ML estimates.

a-AlScSiOxNy (Al:Sc:Si = 38:36:26, O:N = 80:20) / ML-r2SCAN (remark: a learned potential made the glass) / formation energy E_f -2.9 eV atom⁻¹
HgRb2O2 (space group Cm, no. 8), single Rb ↔ Hg site swap, charge: 0 / ML-r2SCAN / formation energy of a close antisite pair 2.1 eV
LuScS2Br2 (space group Pmm2), (010) surface, from the bulk band edges / ML-r²SCAN+rVV10 / ionisation energy 7.0 eV
LiCd3InS5 (space group I-4) / ML-r²SCAN+rVV10 / G 16 GPa
a-SiMgOxNy (Si:Mg = 82:18, O:N = 52:48) / ML-r²SCAN with HSE06's shift (remark: a learned potential made the glass; this method failed a lab check) / estimated optical gap E_opt from Tauc extrapolation 5.2 eV
CoFeK4S5 (space group P3m1, no. 156) / ML-r²SCAN+rVV10 / effective mass of a hole (m*_h) 5 mₑ
interface of Cd0.25Mg0.75Se0.6875Te0.3125 with In0.5Al0.5As0.375P0.625 on Hg0.25Mg0.75Se(001) / ML-HSE06+SOC (remark: this method failed a lab check) / barrier height for holes going from Cd0.25Mg0.75Se0.6875Te0.3125 to In0.5Al0.5As0.375P0.625 -0.5 eV
K10B14O25Cl2 (space group F23, no. 196) / ML-HSE06 / ε_∞ 2.3
a-SiBOxNy (Si:B = 67:33, O:N = 95:5) / ML-r²SCAN+rVV10 (remark: a learned potential made the glass) / Young's modulus E 54 GPa
crystalline Be3AuN4 on amorphous ZrO2 with 2 O/nm² between them / ML-r2SCAN (remark: a learned potential made the glass; this method failed a lab check) / effective work function (EWF) 4.2 eV
a-Ti0.54Na0.32B0.14O1.45 / ML-r2SCAN (remark: a learned potential made the glass) / ε_s 16
a-Ta0.38B0.3Zr0.17Al0.15O1.965 / ML-r²SCAN+rVV10 (remark: a learned potential made the glass) / density (d) 5.4 g/cm^3